Calculated results with some random noise added

At the approximate hybrid DFT (HSE06) level, an Al dopant on a Hf site neighboring a Li interstitial in m-hafnia (remark: some electrons of Al_Hf–Li_i(-1) may be the host's own; some electrons of Li_i(-1) may be the host's own) shows an E_bind (energy cost of separating the pair) for EF at the CBM of 1.02 eV.

According to approximate hybrid DFT (HSE06), an As dopant on a Si site neighboring interstitial C in 4H-silicon carbide (space group P63mc) has an E_bind (energy cost of separating the pair) for EF at midgap of 0.04 eV.

At the approximate hybrid DFT (HSE06) level, a C dopant on an O site neighboring a F dopant on an O site in baddeleyite (zirconium dioxide) (remark: the host may rearrange around C_O(+4)) shows an E_bind (energy cost of separating the pair) for (C_{O}-F_{O})^+5 from C_{O}^+4 + F_{O}^+1 of -0.3 eV.

According to approximate hybrid DFT (HSE06), F on O's site next to Sr on Hf's site in HfZrO4 (space group Pc) (an ordered alloy) has an E_bind (energy cost of separating the pair) for neutral defects of 4.26 eV.

According to approximate hybrid DFT (HSE06), a Si dopant on a La site neighboring an Y dopant on a La site in hexagonal lanthana has an E_bind (energy cost of separating the pair) for neutral defects of 0.46 eV.

At the approximate hybrid DFT (HSE06) level, a Si dopant on an Al site neighboring a H interstitial in theta-aluminum oxide shows an E_bind (energy cost of separating the pair) for (Si_{Al}-H_{i})^+2 from Si_{Al}^+1 + H_{i}^+1 of -0.74 eV.

At the approximate hybrid DFT (HSE06) level, B on a lattice site neighboring an O interstitial in diamond cubic silicon shows an E_bind (energy cost of separating the pair) for EF at the VBM of 0.55 eV.

According to approximate hybrid DFT (HSE06), a N dopant on a P site neighboring an O dopant on a P site in zinc-blende indium phosphide (space group F-43m) has an E_bind (energy cost of separating the pair) for (N_{P}-O_{P})^+1 from N_{P}^0 + O_{P}^+1 of 0.35 eV.